Neural-network predictions for possibly hypothetical materials (not first-principles results):

ML-r2SCAN meta-GGA run on interface between TaB₂ and CdTe(110) finished: interface energy = 1.35 J/m²
ML-r2SCAN meta-GGA run on interface between Mo₃Ga and CdSe(000-1) finished: interface energy = 1.26 J/m²
ML-r2SCAN meta-GGA run on interface between Y₅Sn₃ and GaAs(100) finished: interface energy = -0.95 J/m²
ML-r2SCAN meta-GGA run on interface between CuTe and AlGaAs₂(001) finished: interface energy = 0.55 J/m²
ML-r2SCAN meta-GGA run on interface between MoAl₅ and InAs(100) finished: interface energy = 0.99 J/m²
ML-r2SCAN meta-GGA run on interface between ZrSi₂ and GaSb(100) finished: interface energy = 0.42 J/m²
ML-r2SCAN meta-GGA run on interface between LuSi and InAlAs₂(110) finished: interface energy = 0.03 J/m²
ML-r2SCAN meta-GGA run on interface between Zr₂Si and ZnSe(001) finished: interface energy = -0.01 J/m²
ML-r2SCAN meta-GGA run on interface between YRh₅ and Ga₂AsP(001) finished: interface energy = -0.97 J/m²
ML-r2SCAN meta-GGA run on interface between Pd₃B and AlN(10-10) finished: interface energy = 1.98 J/m²
ML-r2SCAN meta-GGA run on interface between Cd and GaAs(100) finished: interface energy = 0.58 J/m²
ML-r2SCAN meta-GGA run on interface between WGe₂ and In₂AsP(001) finished: interface energy = 1.22 J/m²
ML-r2SCAN meta-GGA run on interface between Nb₃Au and GaSb(100) finished: interface energy = 0.71 J/m²
ML-r2SCAN meta-GGA run on interface between IrO₂ and 4H-SiC(0001) finished: interface energy = -3.84 J/m²
ML-r2SCAN meta-GGA run on interface between HfGa₃ and InP(100) finished: interface energy = 0.64 J/m²
ML-r2SCAN meta-GGA run on interface between Hf₂Au and ZnTe(001) finished: interface energy = 0.59 J/m²
ML-r2SCAN meta-GGA run on interface between Lu₃Si₅ and GaP(110) finished: interface energy = 0.02 J/m²
ML-r2SCAN meta-GGA run on interface between CoIn₃ and Ge(100) finished: interface energy = 0.60 J/m²
ML-r2SCAN meta-GGA run on interface between ErAs and diamond(100) finished: interface energy = 4.70 J/m²
ML-r2SCAN meta-GGA run on interface between ScRu and O-terminated diamond(110) finished: interface energy = -3.63 J/m²
ML-r2SCAN meta-GGA run on interface between ScCu and F-terminated diamond(110) finished: interface energy = -4.97 J/m²
ML-r2SCAN meta-GGA run on interface between Sc₅Si₃ and O-terminated diamond(100) finished: interface energy = -5.45 J/m²
ML-r2SCAN meta-GGA run on interface between PdIn and ZnO(0001) finished: interface energy = 1.15 J/m²
ML-r2SCAN meta-GGA run on interface between Hf₄CuSi₄ and BAs(110) finished: interface energy = 1.00 J/m²